## Cu₃AlSi₅ [C2/c]
ML-r2SCAN results
N(E_F): 0.193 per eV per atom

## ZnTaIr₁₄ [P4/mmm]
ML-r2SCAN results
imaginary dielectric function ε_2 (interband only) at 1 eV: 73

## AgTlCeS₃ [P2₁/m]
ML-r2SCAN+rVV10 shifted to the HSE06 gap results
birefringence Δn at long wavelengths: 0.228

## SrTiN₂ [P4/nmm]
ML-r2SCAN results
highest infrared-active longitudinal optical mode frequency: 863 cm-1

## Y₂Nb₂Sn₃ [C2/m]
ML-r2SCAN results
plasma frequency along the direction where it is highest: 2.67 eV

## La₅Pd₂C [I4/mcm]
ML-r2SCAN results
minimum plasma frequency: 1.89 eV

## YCu₂Sb₂O₄Se₂ [I4/mmm]
ML-r2SCAN+rVV10 results
imaginary part of the dielectric function at 633 nm: 3.8

## Sr₃Ti₇Si₂N₁₄ [Amm2]
ML-r2SCAN+rVV10 results
modulus of elasticity in tension: 216 GPa

## V₄CuAu₂Zn [R-3m]
ML-r2SCAN results
imaginary dielectric function ε_2 (interband only) at 0.5 eV: 57

## V₆TeSe [I-4m2]
ML-r2SCAN results
CIE L*: 81.4

## HgMnTe₃O₁₂ [R-3]
ML-r2SCAN+U results
mean atomic volume: 12.8 Å^3/atom

## YZn₂Al₂ [P-42m]
ML-r2SCAN results
minimum unscreened plasma energy over polarizations: 4.28 eV

## LiAl5Se8 [P-42m]
ML-r2SCAN+rVV10 results
predicted V(∂E_g^dir/∂V): -1.36 eV

## YSc₅Ir₆ [Cmmm]
ML-r2SCAN results
bulk modulus −V(∂P/∂V): 175 GPa

## AlNb₃O₉(001) slab [P2₁]
ML-r2SCAN results
offset of occupied surface levels above the VB edge: 0.375 eV

## Ta₂W₃Re₂ [I4/mmm]
ML-r2SCAN results
cohesive energy with SOC: 7.64 eV per atom